Estimates for ideal, clean interfaces

Task: estimate the ML-r²SCAN+rVV10 result for R-3m PtCoO2(0001) on Pbca PdS2(001) (remark: this method failed a lab check: work of separation).
Answer: work of separation 3.03 J/m²

Q: What does ML-r²SCAN+rVV10 give for Pm-3m YbHg(110) on R-3m HgIn(11-20)?
A: The work of separation is 1.78 J/m².

Q: What does ML-r²SCAN+rVV10 give for Pm-3m TmIn3(111) on P63/mmc Os(10-11)?
A: The work of separation is 3.68 J/m².

Q: What does ML-r²SCAN+rVV10 give for Fd-3m PrPt2(100) on Pnma Sb2Se3(100) (remark: this method failed a lab check: work of separation)?
A: The work of separation is 1.94 J/m².

Q: What does ML-r²SCAN+rVV10 give for orthorhombic Ag2BaSnSe4 (001) on top of rhombohedral Sb2Te3 (0001)?
A: The work of separation is 0.26 J/m².

Q: What does ML-r²SCAN+rVV10 give for Co$_2$FeSi (110) on a NaInSe$_2$ (10$\bar{1}$4) substrate (remark: this method failed a lab check: work of separation)?
A: The work of separation is 1.22 J/m².

Task: estimate the ML-r²SCAN+rVV10 result for Ga (001) on an Ir$_3$Si$_4$ (100) substrate.
Answer: work of separation 2.16 J/m²

Task: estimate the ML-r²SCAN+rVV10 result for TiO (001) on a TiAl (101) substrate.
Answer: work of separation 2.56 J/m²